Approximate values: calculated results with some random noise added.

Approximate DFT (r2SCAN) predicts the migration barrier (in all three dimensions) for Pt interstitial migration in anatase TiO2 (q = +2) to be about 1.51 eV.
The approximate DFT (r2SCAN) functional places the migration barrier (within the (0 0 1) plane) for Ar interstitial migration in AlN (aluminum nitride) (q = 0) (remark: r2SCAN's barrier changed by +0.46 eV from the smaller supercell to the larger, so it may not be converged in the cell's size) at 1.15 eV.
The approximate DFT (r2SCAN) number for the migration barrier (within the (0 0 1) plane) of diffusion of N-site S via N vacancies in WC-type TaN is about 5.48 eV.
Density functional theory with approximate DFT (r2SCAN) puts the migration barrier (in all three dimensions) for Si migration by the interstitial mechanism in ZnSe (F-43m, zinc-blende, charge 0) at 0.9 eV.
The approximate hybrid DFT (HSE06) result for the migration barrier (within the (0 0 1) plane) of C interstitial migration in ordered zinc-blende InGaAs2 (q = +2) is about 1.01 eV.
At the approximate hybrid DFT (HSE06) level, the migration barrier (within the (0 0 1) plane) for Al interstitial migration in hexagonal La2O3 (q = +1) (remark: The lowest form's or the saddle's largest moves, in the smaller cell and then in HSE06, add up to over 0.8 Å, so HSE06's value is less sure) is about 0.8 eV.
The migration barrier (within the (0 0 1) plane) for Zn interstitial migration in wurtzite BeO (q = 0), according to approximate DFT (r2SCAN), is about 1.1 eV.
If approximate hybrid DFT (HSE06) is used for Na interstitial migration in β-Ga2O3 (q = +1), the resulting migration barrier (along [0 1 0]) is 0.74 eV.
With approximate DFT (r2SCAN), the migration barrier (in all three dimensions) for diffusion of C-site Se via C vacancies in diamond-cubic C (q = 0) (remark: r2SCAN's barrier changed by +0.40 eV from the smaller supercell to the larger, so it may not be converged in the cell's size; The program warned of excitonic_instability at the lowest form or on the highest hop, so an electronic state may not be the lowest; At the highest saddle the closed shell isn't the lowest electronic state) is 9.16 eV.
For Hf interstitial migration in ordered zinc-blende SiGe (q = +1, unpaired electrons: 3) (remark: If the spin changes on the way, to 1 unpaired electrons, the barrier in r2SCAN could be as low as 1.88 eV; If the spin changes on the way, to 1 unpaired electrons, the barrier in HSE06 could be as low as 1.95 eV), the approximate DFT (r2SCAN) migration barrier (in all three dimensions) is 1.75 eV.
The migration barrier (within the (0 0 1) plane) obtained with approximate DFT (r2SCAN) for S migration by the vacancy mechanism in SnO (P4/nmm, tetragonal, on O's site, paired with a vacancy of O, charge +2) is about 1.17 eV.
Approximate hybrid DFT (HSE06) puts the migration barrier (within the (0 0 1) plane) for Cu migration by the interstitial mechanism in BeO (P63mc, wurtzite, charge 0, unpaired electrons: 1) at 0.8 eV.
Note that the approximate DFT (r2SCAN) migration barrier (in all three dimensions) for diffusion of Co-site Pt via Co vacancies in fluorite-type CoSi2 is 2.58 eV.
System: diffusion of N-site As via N vacancies in rock-salt ZrN; functional: approximate DFT (r2SCAN); migration barrier (in all three dimensions): about 3.76 eV.
Applied to La interstitial migration in GaAs (gallium arsenide) (q = +3), approximate hybrid DFT (HSE06) gives the migration barrier (in all three dimensions) as about 0.72 eV.
If you need the migration barrier (within the (0 0 1) plane) for Ti interstitial migration in hexagonal La2O3 (q = +2, unpaired electrons: 2) (remark: The lowest form's or the saddle's largest moves, in the smaller cell and then in HSE06, add up to over 0.8 Å, so HSE06's value is less sure), approximate DFT (r2SCAN) gives 1.18 eV.
The value we adopt for the approximate DFT (r2SCAN) migration barrier (within the (1 0 0) plane) of B migration by the interstitial mechanism in YF3 (Pnma, orthorhombic, charge -1, unpaired electrons: 2) (remark: In HSE06 the form with 0 unpaired electrons is 0.13 eV lower, and its own barrier is 1.29 eV) is about 1.69 eV.
